Surrogate-model predictions

P63/mmc Ru(10-10) on Pc Ag2ZnSiS4(010) | ML-r2SCAN+rVV10 (remark: this method failed a lab check: work of separation) | work of separation 1.98 J/m²
P41212 Ti5Si4(001) on Pnma NiSi(011) | ML-r2SCAN+rVV10 | work of separation 3.41 J/m²
CoPt(001)/HfTe₂(0001) junction | ML-r2SCAN+rVV10 | work of separation 1.22 J/m²
P42/mnm IrO2(100) on P4/mmm Sr2Nb5O9(001) | ML-r2SCAN+rVV10 | work of separation 2.44 J/m²